Approximate values from a learned model for materials that may not exist (not calculations).

According to ML-r²SCAN, La4PtNi2 (R3m) has an ε″ (interband, 0.5 eV) of 73.

According to ML-r2SCAN+D4, divanadium trisulfide (P3m1) has a largest atomic magnetic moment of 1.66 μB.

According to ML-r²SCAN, Mn3Ga (Pmmm) has a single-crystal elastic constant C33 of 152 GPa.

According to ML-r²SCAN, Ti5WSn2 (I4/mmm) has a S-wave velocity V$_{S}$ of 2.83 km s⁻¹.

At the ML-r2SCAN+rVV10 level, Pm-3m TmMg(111) on Fd-3m LaNi2(111) shows a work function difference (TmMg minus LaNi$_{2}$) of -0.26 eV.

At the ML-r2SCAN+rVV10 level, Sr$_{5}$ZnIrPt (I4/mcm) shows a ρ of 5.72 g/cm^3.

According to ML-r²SCAN, Na2Ni3Au (P4mm) has a SOC-corrected cohesive energy of 3.10 eV per atom.

At the ML-r2SCAN with HSE06 band edges level, F on the Se site in ordered MgSe$_{0.8}$S$_{0.2}$ (Immm) (remark: further charges may be stable) shows a charge-state transition level (0/+) under the CBM of 0.01 eV.